Estimates for ideal, clean interfaces

Fm-3m LiBr (100)/P63mc BeO (0001)A junction by ML-r2SCAN+rVV10 → interfacial work of separation 0.7 J m⁻²
Fm-3m ThP (100)/P42/mnm TaO2 (110) junction by ML-r2SCAN+rVV10 → interfacial work of separation 1.5 J m⁻²
Pm-3m ScAl3 (100)/Pm-3m NbIr3 (100) junction by ML-r2SCAN+rVV10 → interfacial work of separation 6.56 J m⁻²
Fd-3m YIr2 (110)/R-3 MgTiO3 (01-12) junction by ML-r2SCAN+rVV10 (remark: this method failed a lab check: work of separation) → interfacial work of separation 1.78 J m⁻²
P42/nmc ZrO2(100) on Pnma Sr3SiO(100) by ML-r2SCAN+rVV10 → interfacial work of separation 1.07 J m⁻²
I4/m Zr5Te4(100) on P63/mcm Zr5Si3(10-10) by ML-r2SCAN+rVV10 → interfacial work of separation 1.65 J m⁻²
P6/mmm YCu5 (10-10)/Cmcm BaCu4S3 (010) junction by ML-r2SCAN+rVV10 (remark: this method failed a lab check: work of separation) → interfacial work of separation 1.63 J m⁻²
Sr (001) bonded to Sn-ended Zr2SnC (0001) by ML-r2SCAN+rVV10 (remark: this method has passed no lab check, and failed one on pairs that react) → interfacial work of separation 2.04 J m⁻²